At the ML-r²SCAN level, La5Pb3P (space group P63/mcm) shows a mean linear CTE at 300 K of 12.1 ×10⁻⁶ K⁻¹.
According to ML-r2SCAN+rVV10, quasi-harmonic to first order, SbP (space group R3m) has a mean linear thermal expansion coefficient at 300 K from r2SCAN of 11.1 ×10⁻⁶ K⁻¹.
At the ML-r2SCAN, quasi-harmonic to first order level, TiFeSb (space group F-43m) shows a mean linear thermal expansion coefficient at 300 K from r2SCAN of 10.0 ×10⁻⁶ K⁻¹.
According to ML-r2SCAN, quasi-harmonic to first order, Ag2B (space group I4/mcm) has a mean linear thermal expansion coefficient at 300 K from r2SCAN of 17.9 ×10⁻⁶ K⁻¹.
According to ML-r²SCAN, Lu2SiO5 (space group C2/c) has a mean linear CTE at 300 K of 5.3 ×10⁻⁶ K⁻¹.
At the ML-r2SCAN+rVV10 level, ordered In0.875Ga0.125Sb (space group F-43m) shows a mean linear CTE at 300 K of 5.6 ×10⁻⁶ K⁻¹.
At the ML-r²SCAN level, Sr4SbAsN (space group Cmcm) shows a mean linear CTE at 300 K of 14.4 ×10⁻⁶ K⁻¹.
According to ML-r2SCAN, quasi-harmonic to first order, Pt2Zr5N4 (space group P63/m) has a mean linear thermal expansion coefficient at 300 K from r2SCAN of 7.6 ×10⁻⁶ K⁻¹.
At the ML-r2SCAN, quasi-harmonic to first order level, Mn16P7 (space group I-43m) shows a mean linear thermal expansion coefficient at 300 K from r2SCAN of 15.2 ×10⁻⁶ K⁻¹.
According to ML-r2SCAN, quasi-harmonic to first order, Ra2ScO4F2 (space group I4_122) has a mean linear thermal expansion coefficient at 300 K from r2SCAN of 15.6 ×10⁻⁶ K⁻¹.
At the ML-r²SCAN level, Ac2GeO5 (space group C2) shows a mean linear CTE at 300 K of 7.4 ×10⁻⁶ K⁻¹.
According to ML-r2SCAN, quasi-harmonic to first order, Co10Be11Pd5 (space group P4/mmm) has a mean linear thermal expansion coefficient at 300 K from r2SCAN of 10.6 ×10⁻⁶ K⁻¹.
At the ML-r²SCAN level, ordered MnTe0.125Se0.875 (space group R32) shows a mean linear CTE at 300 K of 15.2 ×10⁻⁶ K⁻¹.
At the ML-r²SCAN level, Ti4NbIn (space group P-43m) shows a mean linear CTE at 300 K of 8.1 ×10⁻⁶ K⁻¹.
At the ML-r2SCAN+rVV10 level, K3Sr3Ca6Hg3Sb7 (space group F-43m) shows a mean linear CTE at 300 K of 17.4 ×10⁻⁶ K⁻¹.
At the ML-r2SCAN, quasi-harmonic to first order level, Cs3AlO3 (space group P2_1/c) shows a mean linear thermal expansion coefficient at 300 K from r2SCAN of 21.9 ×10⁻⁶ K⁻¹.
According to ML-r2SCAN, quasi-harmonic to first order, Sr2Ca4Sc3Fe3 (space group Pm-3m) has a mean linear thermal expansion coefficient at 300 K from r2SCAN of 15.6 ×10⁻⁶ K⁻¹.
According to ML-r²SCAN, TiIr2 (space group P6222) has a mean linear CTE at 300 K of 7.3 ×10⁻⁶ K⁻¹.
At the ML-r2SCAN, quasi-harmonic to first order level, Ca6Si2O (space group Fm-3m) shows a mean linear thermal expansion coefficient at 300 K from r2SCAN of 16.1 ×10⁻⁶ K⁻¹.
At the ML-r²SCAN level, Sc3NbAg15Au9 (space group P6_3/mmc) shows a mean linear CTE at 300 K of 17.1 ×10⁻⁶ K⁻¹.
At the ML-r2SCAN, quasi-harmonic to first order level, Fe5Mn2 (space group R-3m) shows a mean linear thermal expansion coefficient at 300 K from r2SCAN of 13.2 ×10⁻⁶ K⁻¹.
At the ML-r²SCAN level, La2In6Ge3 (space group P-1) shows a mean linear CTE at 300 K of 17.8 ×10⁻⁶ K⁻¹.
At the ML-r2SCAN+rVV10 level, ordered AlSb0.5P0.5 (space group P-4m2) shows a mean linear CTE at 300 K of 4.1 ×10⁻⁶ K⁻¹.
At the ML-r2SCAN, quasi-harmonic to first order level, BaMg6Zn2 (space group P2/m) shows a mean linear thermal expansion coefficient at 300 K from r2SCAN of 20.8 ×10⁻⁶ K⁻¹.
At the ML-r2SCAN, quasi-harmonic to first order level, B2SbP (space group P-4m2) shows a mean linear thermal expansion coefficient at 300 K from r2SCAN of 4.0 ×10⁻⁶ K⁻¹.
According to ML-r²SCAN, Hf7TiAlP8Rh7 (space group P3m1) has a mean linear CTE at 300 K of 8.3 ×10⁻⁶ K⁻¹.
According to ML-r2SCAN, quasi-harmonic to first order, C22H29BO4 (space group P1) has a mean linear thermal expansion coefficient at 300 K from r2SCAN of 24.8 ×10⁻⁶ K⁻¹.
According to ML-r2SCAN, quasi-harmonic to first order, CaY2Ni9 (space group R-3m) has a mean linear thermal expansion coefficient at 300 K from r2SCAN of 11.8 ×10⁻⁶ K⁻¹.
According to ML-r2SCAN, quasi-harmonic to first order, Ba3GaGe3B18 (space group P4/mmm) has a mean linear thermal expansion coefficient at 300 K from r2SCAN of 6.7 ×10⁻⁶ K⁻¹.
According to ML-r2SCAN, quasi-harmonic to first order, YTi3Sn2 (space group Pnma) has a mean linear thermal expansion coefficient at 300 K from r2SCAN of 9.8 ×10⁻⁶ K⁻¹.
At the ML-r2SCAN, quasi-harmonic to first order level, Sr7Cu4Tc6O21 (space group R-3m) shows a mean linear thermal expansion coefficient at 300 K from r2SCAN of 8.4 ×10⁻⁶ K⁻¹.
According to ML-r²SCAN, L12 PdPt3 has a mean linear CTE at 300 K of 10.3 ×10⁻⁶ K⁻¹.